ML-DFT-r2SCAN gives a ZrAl$_{3}$ contact to ZnO(0001) an interface energy of -3.59 J/m².
ML-DFT-r2SCAN gives an Yb$_{3}$Si$_{5}$ contact to Ga$_{2}$AsP(110) an interface energy of 0.01 J/m².
ML-DFT-r2SCAN gives VRh on Si(111) an interface energy of -0.83 J/m².
ML-DFT-r2SCAN predicts that TiPt8 on 4H-SiC(0001) has an interface energy of 0.06 J/m².